CdIn4As4Te (R3m), at 300 K
functional: ML-r2SCAN meta-GGA
phononic part of the thermal conductivity: 7.5 W m⁻¹ K⁻¹

Cd$_2$Mn$_3$O$_8$ (P6$_3$mc), T/K = 300
functional: ML-r2SCAN+U
phononic part of the thermal conductivity: 8.8 W m⁻¹ K⁻¹

Ag$_7$Al$_{16}$KNa$_8$Se$_{32}$ (I$\bar{4}$), T/K = 300
functional: ML-r2SCAN+rVV10
phononic part of the thermal conductivity: 0.57 W m⁻¹ K⁻¹

Ba5P3O12F (P63/m), at 300 K
functional: ML-r2SCAN meta-GGA
phononic part of the thermal conductivity: 1.24 W m⁻¹ K⁻¹

B$_4$O$_7$Sn (P$\bar{1}$), T/K = 300
functional: ML-r2SCAN meta-GGA
phononic part of the thermal conductivity: 2.88 W m⁻¹ K⁻¹

Fe9AgH6S2O23 (Cmm2), at 300 K
functional: ML-r2SCAN+U
phononic part of the thermal conductivity: 2.63 W m⁻¹ K⁻¹

CaO$_5$Si$_2$ (Pbam), T/K = 300
functional: ML-r2SCAN meta-GGA
phononic part of the thermal conductivity: 15.5 W m⁻¹ K⁻¹

FeO$_{19}$Ta$_7$ (P$\bar{6}$c2), T/K = 300
functional: ML-r2SCAN meta-GGA
phononic part of the thermal conductivity: 2.26 W m⁻¹ K⁻¹

Ag$_2$Al$_2$SSe$_3$ (C2), T/K = 300
functional: ML-r2SCAN meta-GGA
phononic part of the thermal conductivity: 0.66 W m⁻¹ K⁻¹

O$_5$Pr$_2$Sn (Pbam), T/K = 300
functional: ML-r2SCAN meta-GGA
phononic part of the thermal conductivity: 4.7 W m⁻¹ K⁻¹

AgF$_{12}$NaNb$_2$ (I$\bar{4}$), T/K = 300
functional: ML-r2SCAN meta-GGA
phononic part of the thermal conductivity: 0.57 W m⁻¹ K⁻¹

BaV2O2F8 (P-1), at 300 K
functional: ML-r2SCAN+rVV10
phononic part of the thermal conductivity: 1.55 W m⁻¹ K⁻¹

Sr3Pr4O9 (C2/m), at 300 K
functional: ML-r2SCAN meta-GGA
phononic part of the thermal conductivity: 2.69 W m⁻¹ K⁻¹

Ra3Zn3Br4Cl8 (Pbcn), at 300 K
functional: ML-r2SCAN+rVV10
phononic part of the thermal conductivity: 0.45 W m⁻¹ K⁻¹

Ca$_3$Mo$_2$O$_{12}$Zn$_3$ (Ia$\bar{3}$d), T/K = 300
functional: ML-r2SCAN meta-GGA
phononic part of the thermal conductivity: 2.81 W m⁻¹ K⁻¹

BrGaO$_6$Pb (P312), T/K = 300
functional: ML-r2SCAN meta-GGA
phononic part of the thermal conductivity: 3.38 W m⁻¹ K⁻¹

Ca$_2$MgO$_5$Sn (Immm), T/K = 300
functional: ML-r2SCAN meta-GGA
phononic part of the thermal conductivity: 4.5 W m⁻¹ K⁻¹

Ba$_2$GaS$_5$Sc (Cmc2$_1$), T/K = 300
functional: ML-r2SCAN+rVV10
phononic part of the thermal conductivity: 2.69 W m⁻¹ K⁻¹

Po$_2$SZn$_3$ (Cc), T/K = 300
functional: ML-r2SCAN+rVV10
phononic part of the thermal conductivity: 5.1 W m⁻¹ K⁻¹

CaO$_8$P$_2$Th (Pnma), T/K = 300
functional: ML-r2SCAN meta-GGA
phononic part of the thermal conductivity: 2.17 W m⁻¹ K⁻¹

Ca$_{30}$FeMnO$_{32}$ (Pmmm), T/K = 300
functional: ML-r2SCAN+U
phononic part of the thermal conductivity: 9.7 W m⁻¹ K⁻¹

BeCrCsS$_3$ (Cmcm), T/K = 300
functional: ML-r2SCAN meta-GGA
phononic part of the thermal conductivity: 5.9 W m⁻¹ K⁻¹

Bi$_2$BrNdO$_4$ (Cmcm), T/K = 300
functional: ML-r2SCAN meta-GGA
phononic part of the thermal conductivity: 3.9 W m⁻¹ K⁻¹

CaZrSi2O7 (C2), at 300 K
functional: ML-r2SCAN meta-GGA
phononic part of the thermal conductivity: 3.30 W m⁻¹ K⁻¹

LuPO4 (I41/amd), at 300 K
functional: ML-r2SCAN meta-GGA
phononic part of the thermal conductivity: 16.0 W m⁻¹ K⁻¹

AgPt$_2$S$_4$ (P2/m), T/K = 300
functional: ML-r2SCAN meta-GGA
phononic part of the thermal conductivity: 4.9 W m⁻¹ K⁻¹

O$_4$ScW (C2/m), T/K = 300
functional: ML-r2SCAN+U
phononic part of the thermal conductivity: 17.2 W m⁻¹ K⁻¹

FrCsSnAs2 (Ibam), evaluated at temperature T = 300 K
functional: ML-r2SCAN+rVV10
phononic part of the thermal conductivity: 0.64 W m⁻¹ K⁻¹

MnO$_6$P$_2$ (P$\bar{3}$1m), T/K = 300
functional: ML-r2SCAN+U
phononic part of the thermal conductivity: 12.2 W m⁻¹ K⁻¹

As$_2$CuMg$_2$O$_8$ (P$\bar{1}$), T/K = 300
functional: ML-r2SCAN+U
phononic part of the thermal conductivity: 10.7 W m⁻¹ K⁻¹

La$_{17}$O$_{36}$Sn$_6$W (P1), T/K = 300
functional: ML-r2SCAN meta-GGA
phononic part of the thermal conductivity: 1.99 W m⁻¹ K⁻¹

AgFeO$_8$Se$_2$ (C2/m), T/K = 300
functional: ML-r2SCAN+U
phononic part of the thermal conductivity: 1.20 W m⁻¹ K⁻¹